Values estimated by a neural network

Co(0001) coating on LaAlO3(10−10) / ML-r2SCAN+rVV10 (remark: this method failed a lab check) / interface separation energy: 1.17 J/m2
NMgRh2 (P63/mmc), Rh and Mg on each other's sites, charge: 0 / ML-DFT (r2SCAN) / energy required to interchange two atoms on nearby lattice sites: 1.81 eV
PbSn0.5Ti0.5O3–KTaO3 heterointerface on Ba0.5Pb0.5TiO3(001) / an ML model of a dielectric-dependent hybrid + spin-orbit coupling (remark: this method failed a lab check) / ΔEv (PbSn0.5Ti0.5O3 relative to KTaO3): 0.89 eV
Sn(100) coating on LaScO3(001) / ML-r2SCAN+rVV10 with HSE06 band edges / φBn: 2.28 eV
NaMgZn2F8 (C2/m) / ML-r2SCAN+D4 / formation energy: -2.72 eV atom⁻¹
Al(001) coating on InTaO4(010) / ML-r2SCAN+rVV10 with HSE06 band edges / φBn: 0.98 eV
amorphous Zn50Fe30B20 / ML-DFT (r2SCAN) (remark: a learned potential made the glass) / formation energy per atom (E_form): 0.13 eV atom⁻¹
NiMn2UO6 (R3) / ML-r2SCAN+U / estimated bandgap energy: 1.30 eV
amorphous Sn49Si42In9 oxide / ML-DFT (r2SCAN) (remark: a learned potential made the glass) / static relative permittivity: 9.4
Ti2BPt6Rh2 (Pm) / ML-DFT (r2SCAN) / electron-phonon resistivity at 300 K: 46.3 micro-ohm cm
Ba2Sr2MgTi5O15 (Pm) / ML-DFT (r2SCAN) / estimated bandgap energy: 2.45 eV
non-crystalline germanium-arsenic-selenium (8 at.% Ge, 41 at.% As and 51 at.% Se) / ML-r2SCAN+rVV10 (remark: a learned potential made the glass) / mass density (ρ): 4.40 g/cc